# Values estimated by a neural network for real and hypothetical materials (not simulated directly)

* WIr3/InAlAs2(001): ML-r²SCAN with HSE06 band edges (remark: this method failed a lab check) E_c − E_F at the interface 0.64 eV
* WB/InAlAs2(001): ML-r²SCAN with HSE06 band edges (remark: this method failed a lab check) E_c − E_F at the interface 0.61 eV
* AuGa on O-terminated diamond(110): ML-r²SCAN with HSE06 band edges (remark: this method failed a lab check) E_c − E_F at the interface 3.67 eV
* ScGa/AlGaN2(10-10): ML-r²SCAN with HSE06 band edges (remark: this method failed a lab check) E_c − E_F at the interface 1.66 eV
* Nb3Rh on Si(111): ML-r²SCAN with HSE06 band edges (remark: this method failed a lab check) E_c − E_F at the interface 0.43 eV
* LaPt2/O-terminated diamond(110): ML-r²SCAN with HSE06 band edges (remark: this method failed a lab check) E_c − E_F at the interface 3.67 eV
* Ti3Cu4 on 3C-SiC(001): ML-r²SCAN with HSE06 band edges (remark: this method failed a lab check) E_c − E_F at the interface 0.21 eV
* CuAl on InP(001): ML-r²SCAN with HSE06 band edges (remark: this method failed a lab check) E_c − E_F at the interface 0.26 eV
* ErAs/ZnO(10-10): ML-r²SCAN with HSE06 band edges (remark: this method failed a lab check; 4f levels left out) E_c − E_F at the interface -0.15 eV
* SrGe/SiGe(110): ML-r²SCAN with HSE06 band edges (remark: this method failed a lab check) E_c − E_F at the interface 0.71 eV
* V3Si/H-terminated diamond(001): ML-r²SCAN with HSE06 band edges (remark: this method failed a lab check) E_c − E_F at the interface 4.87 eV
* MoPt2Si3/Si(110), with B segregation: ML-r²SCAN with HSE06 band edges (remark: this method failed a lab check) E_c − E_F at the interface 0.87 eV